Estimated by a model fitted to DFT

We ran ML-r²SCAN+rVV10 on trigonal SrMg2As2(0001)/monoclinic BaO2H2(001) and found that its ideal work of separation (W_sep) is 1.11 J/m².